ML estimates (not calculations).

compound	symmetry	method	electron effective mass [electron masses]
H2MgO4Zr	Cmm2	ML-r2SCAN+rVV10, without spin-orbit coupling, over all directions	1.14
Lu6S19Sn8	P1	ML-r²SCAN	0.96
Na3Se6Ti2V	C2/m	ML-r²SCAN	1.81
Ba6O17Y2Zr4	P63/mmc	ML-r²SCAN	1.09
CaCl8Li2Mn	P-1	ML-r2SCAN+U+rVV10	3.5
Ba18Hg4In2Se21Sn	Pca21	ML-r²SCAN	0.82
Ca3B2N4	C2/m	ML-r²SCAN	0.59
MgHgTe2	I-42d	ML-r2SCAN+rVV10	0.116
Pb2MoO5	C2/m	ML-r²SCAN	1.30
B2LuO6Rb3	P-3m1	ML-r²SCAN	0.54
F2Gd3K9O32Si12	P-1	ML-r²SCAN	0.65
C8H9NOZn	P1	ML-r2SCAN+rVV10	4.7
Ni3O12PaTi3W	P1	ML-r2SCAN+U	8.8
Mg3SSe2	C2	ML-r2SCAN+rVV10	0.254
La2LiNaO2S2	P3	ML-r²SCAN	1.14
As2Ca21P28Zn	P1	ML-r²SCAN	0.97
O9RbU3	Cmmm	ML-r²SCAN	13.2
C10H8AgClN2	C2/c	ML-r2SCAN+rVV10	4.8
Br6F3NbTaTb4	C2/m	ML-r2SCAN+rVV10	3.9
Ba4CaRa6SrTe12	Pm	ML-r2SCAN+rVV10	0.43
Ba(SH)Br	P31	ML-r2SCAN+rVV10	0.63
F8NbRb3	P63mc	ML-r²SCAN	41
MgZnMoO4	Imma	ML-r2SCAN+U	3.2
KW2O5(AsO4)	P212121	ML-r²SCAN	1.35